Within ML-r2SCAN+U shifted to the HSE06 gap, NiV2N2H6O6 (Pnma) is found to have a nc(589 nm) of 2.05.